Estimated by a model fitted to DFT

According to estimated HSE06, the O(i)-Lu(Hf) complex in m-hafnium dioxide has an association energy (neutral defects, positive = bound) of 1.04 eV.
According to ML-HSE06, the Ga(N)-C(N) complex in c-boron nitride has an association energy (C(N) (q = +1) + Ga(N) (q = +2) -> (C(N)–Ga(N)) (q = +3), positive = bound) of 2.35 eV.
According to ML-r2SCAN, Te migration by the interstitial mechanism in ZrO2 (P42/nmc) (tetragonal, charge +2) has a migration barrier of 1.58 eV.
According to surrogate r2SCAN, Mn migration by the interstitial mechanism in InGaAs2 (P-4m2) (ordered zinc-blende, charge 0) has a migration barrier of 0.34 eV.
At the estimated HSE06 level, the V(O)-Mo(In) complex in c-indium sesquioxide (remark: shallow levels aren't counted) shows a (2+/3+) charge transition level above the VBM of 2.01 eV.
At the surrogate HSE06 level, the Ba(Ga)-Ag(Ga) complex in zinc-blende gallium(III) arsenide (remark: shallow levels aren't counted) shows a (3-/2-) charge transition level above the VBM of 1.01 eV.
At the ML-HSE06 level, diffusion of interstitial silicon in zinc-blende ZnS (-2 charge state) shows a migration barrier of 1.04 eV.
At the estimated HSE06 level, the Se(O)-Cl(O) complex in rock-salt magnesia (remark: shallow levels aren't counted) shows a (+/2+) charge transition level above the VBM of 0.86 eV.
According to estimated HSE06, Mn on Al's site next to Zr on Al's site in wurtzite AlN (P63mc) (remark: shallow levels aren't counted) has a (0/+) charge transition level above the VBM of 1.75 eV.
According to ML-predicted HSE06, the Mn(i)-C(O) complex in B4 zinc(II) oxide (remark: shallow levels aren't counted) has a (+/2+) charge transition level above the VBM of 1.46 eV.
At the surrogate r2SCAN level, Fe migration by the interstitial mechanism in LiTaO3 (R3c) (rhombohedral, charge +1) shows a migration barrier of 1.24 eV.
According to estimated r2SCAN, La migration by the vacancy mechanism in Si (Fd-3m) (diamond-cubic, on Si's site, paired with a vacancy of Si, charge +3) has a migration barrier of 2.32 eV.